Machine-learning estimates, not calculations

| Formula | Symmetry | Case | Theory | Remark | Result |
|---|---|---|---|---|---|
| wurtzite AlN | - | arsenic–magnesium defect pair (AsN–MgAl) | ML-predicted HSE06 | shallow levels aren't counted | transition level below conduction band (+4/+3) 5.15 eV |
| HfZrO4 | Pc | scandium–tantalum defect pair (ScZr–TaHf), ordered alloy phase | ML-predicted HSE06 | shallow levels aren't counted | transition level below conduction band (-4/-5) 0.02 eV |
| 2H-WS2 | P63/mmc | Na on W's site next to Zn on W's site | surrogate HSE06 | shallow levels aren't counted | transition level below conduction band (-1/-2) 0.64 eV |
| monoclinic HfO2 | P21/c | interstitial hydrogen atom adjacent to an interstitial vanadium atom | ML-estimated HSE06 | shallow levels aren't counted | transition level below conduction band (+1/0) 2.01 eV |
| α-quartz SiO2 | P3221 | Sn on Si's site next to Zn on Si's site | ML-predicted HSE06 | shallow levels aren't counted | transition level below conduction band (+1/0) 7.44 eV |
| CuAu-I ordered InGaAs2 | P-4m2 | Li on Ga's site next to Zn on Ga's site, an ordered alloy | ML-estimated HSE06 | shallow levels aren't counted | transition level below conduction band (0/-1) 0.54 eV |
| 4H-SiC | - | lithium-for-carbon substitution adjacent to a vanadium-for-carbon substitution | ML-HSE06 | shallow levels aren't counted | transition level below conduction band (+3/+2) 3.13 eV |
| c-In2O3 | - | germanium–silicon defect pair (GeIn–SiO) | ML-estimated HSE06 | shallow levels aren't counted | transition level below conduction band (+3/+1) 0.68 eV |
| Cu2O | Pn-3m | phosphorus–vacancy defect pair (PCu–VCu) | ML-HSE06 | shallow levels aren't counted | transition level below conduction band (0/-1) 0.35 eV |
| theta-Al2O3 | C2/m | Zr on Al's site next to interstitial Ni | ML-predicted HSE06 | shallow levels aren't counted | transition level below conduction band (+3/+2) 5.03 eV |
| fluorite CeO2 | - | copper–iron defect pair (Cu_i–Fe_i) | ML-HSE06 | shallow levels aren't counted | transition level below conduction band (+2/+1) 0.74 eV |
| quartz-type GeO2 | - | barium–hafnium defect pair (BaGe–HfGe) | ML-predicted HSE06 | shallow levels aren't counted | transition level below conduction band (+2/+1) 4.63 eV |
| β-Ga2O3 | C2/m | lithium–tungsten defect pair (LiGa–WGa) | ML-estimated HSE06 | shallow levels aren't counted | transition level below conduction band (+2/+1) 3.63 eV |
| hafnon (HfSiO4) | - | aluminum–niobium defect pair (AlSi–NbHf) | ML-estimated HSE06 | shallow levels aren't counted | transition level below conduction band (+1/0) 6.96 eV |
| cubic GaAs | - | germanium–nitrogen defect pair (GeGa–NAs) | ML-estimated HSE06 | shallow levels aren't counted | transition level below conduction band (+1/0) 0.26 eV |
| m-ZrO2 | - | zirconium–chlorine defect pair (Zr_O–Cl_i) | ML-predicted HSE06 | shallow levels aren't counted | transition level below conduction band (+7/+6) 3.73 eV |
| diamond cubic Si | - | oxygen–beryllium defect pair (O_Si–Be_i) | estimated HSE06 | shallow levels aren't counted | transition level below conduction band (+2/+1) 0.89 eV |
| fluorite CaF2 | - | bromine–manganese defect pair (Br_F–Mn_i) | surrogate HSE06 | shallow levels aren't counted | transition level below conduction band (+3/+2) 6.72 eV |
| InGaZnO4 | P2/m | N on O's site next to P on In's site, an ordered alloy | surrogate HSE06 | shallow levels aren't counted | transition level below conduction band (+4/+2) 2.18 eV |
| rhombohedral LaAlO3 | R-3c | interstitial Al next to interstitial Be | surrogate HSE06 | shallow levels aren't counted | transition level below conduction band (+3/+1) 0.84 eV |
| A-type La2O3 | - | manganese–nitrogen defect pair (Mn_i–N_i) | estimated HSE06 | shallow levels aren't counted | transition level below conduction band (+3/+2) 3.33 eV |
| zinc blende InP | F-43m | potassium–zirconium defect pair (KIn–ZrIn) | surrogate HSE06 | shallow levels aren't counted | transition level below conduction band (+1/0) 1.15 eV |